Output of a DFT surrogate (not calculations)

ML-r2SCAN+rVV10 with HSE06 band edges predicts that P4/mmm MnPt(001) on Pnma GeSe(100) (remark: this method failed a lab check) has an electron barrier of 0.39 eV. ML-DFT-r2SCAN gives a neutral Ti vacancy in Ti9In2Ni3Mo2 (I-4) (Ti-rich) a formation energy of 1.75 eV. ML-r2SCAN+U+rVV10 gives the (20-21) surface of V(OH)2 (P-3m1) an ionization energy of 2.90 eV. ML-DFT-r2SCAN gives a dilute Nb impurity in bcc Ta a heat of solution from its element of 0.06 eV. ML-r2SCAN on a learned potential's paths predicts that v_Sr migration in Sr₆TiO₈ (Fm3̄m, #225) (ion charge: 2, path: the easiest) has a migration barrier of 1.01 eV. ML-DFT-r2SCAN predicts that a Lu₃Ga/a-SiO₂ stack (remark: a learned potential made the glass) has a unrelaxed work of separation of 3.11 J/m². ML-DFT-r2SCAN predicts that HfTi₅In₆(1 1 0) (Immm, #71) has a surface energy of 1.34 J/m2. ML-DFT-r2SCAN predicts that a dilute As impurity in In (P6₃/mmc, #194) has a heat of solution from its element of 0.40 eV. ML-DFT-r2SCAN predicts that a-Si₀.₄₇Al₀.₃Mg₀.₂₃O₁.₆₂ (remark: a learned potential made the glass) has a formation energy of -2.98 eV/atom. ML-DFT-PBEsol predicts that YIr₂Sn₂ (I4/mmm, #139) has an estimated band gap of 0.00 eV. ML-DFT-r2SCAN gives Li2CaGe2Te4 (R-3m) an electronic permittivity by r2SCAN of 11.4. ML-r2SCAN with HSE06 band edges predicts that the O self-interstitial in SrZn(CO₃)₂ (R3̄, #148) (remark: further charges may be stable) has a transition level above valence band (0/-1) of 2.36 eV. ML-DFT-HSE06 predicts that Rb₂Li₂ZnSnPo₄ (P2₁2₁2₁, #19) has an estimated band gap of 1.44 eV. ML-r2SCAN+rVV10 predicts that K2PtCl4 (P4/mmm) has a mean electron effective mass of 0.86 m_e. ML-r2SCAN+rVV10 predicts that a-As₂₇Ge₅₂Te₂₁ (remark: a learned potential made the glass) has a density of 5.30 g/cm³. ML-r2SCAN+rVV10 predicts that a-MgO (remark: a learned potential made the glass) has a Young's modulus of 125 GPa.